Rough figures, taken from calculations and perturbed at random

Task: estimate the approximate hybrid DFT (HSE06) result for the (As_{Si} + C_{O}) complex in alpha-quartz SiO₂ (space group P3₂21) (remark: As_Si–C_O(+1) can rearrange into a lower defect; As_Si–C_O can rearrange into a lower defect).
Answer: transition level above valence band (+1/0) 2.97 eV

Q: What does approximate hybrid DFT (HSE06) give for the (O_{C} + Fᵢ) complex in 4H-SiC?
A: The transition level below conduction band (+1/0) is 0.48 eV.

Q: What does approximate hybrid DFT (HSE06) give for a vacancy of O next to interstitial H in monoclinic HfO2 (space group P21/c) (remark: the atom fills the vacancy)?
A: The binding energy (positive if they attract) (Fermi level at mid-gap) is 1.08 eV.

Q: What does approximate hybrid DFT (HSE06) give for C on O's site next to S on O's site in beta-Ga2O3 (space group C2/m) (remark: C_O–S_O(+4) may not be converged; the host may rearrange around C_O–S_O(+4))?
A: The transition level above valence band (+4/+2) is 1.96 eV.